Machine-learning estimates, not calculations

{"formula": "Fm-3m Co2MnSi(111) on Pnma PdGe(111)", "xc": "surrogate r2SCAN+rVV10", "W_sep [J/m2]": 3.69}
{"formula": "Pnnm CaCl2(010) on P4/nmm LaCuOSe(101)", "xc": "surrogate r2SCAN+rVV10", "W_sep [J/m2]": 0.85}
{"formula": "P6_3/mmc Ti2InN(0001) on R-3c Ga2O3(01-12)", "xc": "surrogate r2SCAN+rVV10", "remark": "this method failed a lab check: work of separation", "W_sep [J/m2]": 4.15}
{"formula": "P63/mmc Mg(10-10) on P42/nmc ZrO2(001)", "xc": "surrogate r2SCAN+rVV10", "remark": "this method failed a lab check: work of separation", "W_sep [J/m2]": 1.08}
{"formula": "P-3m1 CaMg2N2(0001) on Fm-3m Rb2PtCl6(111)", "xc": "surrogate r2SCAN+rVV10", "W_sep [J/m2]": 0.65}
{"formula": "Fm-3m YSb(100) on P-3m1 NiTe2(0001)", "xc": "surrogate r2SCAN+rVV10", "W_sep [J/m2]": 0.61}
{"formula": "I4/mcm Ni2B(211) on Pm-3m HoHg(110)", "xc": "surrogate r2SCAN+rVV10", "W_sep [J/m2]": 3.2}
{"formula": "I4/mmm Pt2Si(112) on Fm-3m GeTe(111)", "xc": "surrogate r2SCAN+rVV10", "remark": "this method failed a lab check: work of separation", "W_sep [J/m2]": 1.31}
{"formula": "I4/mcm BaTe2(112) on R-3m CdCN2(01-12)", "xc": "surrogate r2SCAN+rVV10", "W_sep [J/m2]": 0.62}
{"formula": "P4/mmm BaNb7O9(001) on Fm-3m HgF2(100)", "xc": "surrogate r2SCAN+rVV10", "remark": "this method failed a lab check: work of separation", "W_sep [J/m2]": 2.02}
{"formula": "P6/mmm ScB2(11-20) on I-42d AgGaSe2(101)", "xc": "surrogate r2SCAN+rVV10", "remark": "this method failed a lab check: work of separation", "W_sep [J/m2]": 1.55}
{"formula": "P6/mmm YCu5(11-21) on P4_2/mnm TaO2(100)", "xc": "surrogate r2SCAN+rVV10", "W_sep [J/m2]": 1.63}